Values estimated by a neural network (not calculations)

## CuTe2(PO4)3 (space group R-3c)
ML-r2SCAN+U results
modulus of elasticity in shear: 29.0 GPa

## HfSeO4 (space group C2/m, #12)
ML-r2SCAN+rVV10 results
modulus of elasticity in shear: 32.1 GPa

## Mg2Ag30Bi3Au5 intermetallic (space group P4/mmm, #123)
ML-DFT-r2SCAN results
modulus of elasticity in shear: 24.1 GPa

## BiZnO4 (space group I41md)
ML-DFT-HSE06 results
modulus of elasticity in shear: 47.0 GPa